| formula | method | remark | density [g/cm³] |
|---|---|---|---|
| amorphous 82Ta2O5·18Bi2O3 | ML-r2SCAN+rVV10 | a learned potential made the glass | 7.84 |
| a-Ge39Te4Se57 | ML-r2SCAN+rVV10 | a learned potential made the glass | 4.46 |
| amorphous Cu52Ti26Si22 oxide | ML-r2SCAN+rVV10 | a learned potential made the glass | 4.20 |
| amorphous Hf88Bi7Ti5 oxide | ML-r2SCAN+rVV10 | a learned potential made the glass | 9.24 |
| a-Ge15Sb62Se23 | ML-r2SCAN+rVV10 | a learned potential made the glass | 5.74 |
| amorphous 50.5Al2O3·24.8La2O3·15.2P2O5·9.5HfO2 | ML-r2SCAN+rVV10 | a learned potential made the glass | 4.35 |
| amorphous As51Sb20Te25Se4 | ML-r2SCAN+rVV10 | a learned potential made the glass | 5.46 |
| a-Sn10Ge28P62 | ML-r2SCAN+rVV10 | a learned potential made the glass | 3.88 |
| amorphous 53.7SiO2·32HfO2·10.3Nb2O5·4Al2O3 | ML-r2SCAN+rVV10 | a learned potential made the glass | 4.43 |
| a-La0.58Hf0.42O1.537N0.116 | ML-r2SCAN+rVV10 | a learned potential made the glass | 7.47 |
| a-Si0.66W0.34O1.76N0.386 | ML-r2SCAN+rVV10 | a learned potential made the glass | 4.15 |
| a-Nb25Ta12Si55B8 | ML-DFT (r2SCAN) | a learned potential made the glass | 7.00 |
| a-Al0.53Si0.47O1.177N0.372 | ML-r2SCAN+rVV10 | a learned potential made the glass | 2.87 |
| amorphous Ta87N13 oxide | ML-r2SCAN+rVV10 | a learned potential made the glass | 7.10 |
| a-Hf0.35Zr0.32Al0.19Si0.14O1.316N0.393 | ML-r2SCAN+rVV10 | a learned potential made the glass | 6.38 |
| amorphous W63N20B17 | ML-DFT (r2SCAN) | a learned potential made the glass | 15.74 |
| amorphous 50Sc2O3·20.5Y2O3·21.4ZrO2·8La2O3 | ML-r2SCAN+rVV10 | a learned potential made the glass | 4.70 |
| a-Ge15Sb66S19 | ML-r2SCAN+rVV10 | a learned potential made the glass | 5.47 |
| amorphous Si75Mg14B11 oxide | ML-r2SCAN+rVV10 | a learned potential made the glass | 2.28 |
| a-Sn17Al10Se73 | ML-r2SCAN+rVV10 | a learned potential made the glass | 4.56 |
| amorphous Zn45W38Bi17 oxide | ML-r2SCAN+rVV10 | a learned potential made the glass | 6.50 |
| a-Ge20Te27S53 | ML-r2SCAN+rVV10 | a learned potential made the glass | 3.62 |
| amorphous 51.5La2O3·48.5HfO2 | ML-r2SCAN+rVV10 | a learned potential made the glass | 7.17 |
| amorphous Sn67In17Mg16 oxide | ML-r2SCAN+rVV10 | a learned potential made the glass | 6.27 |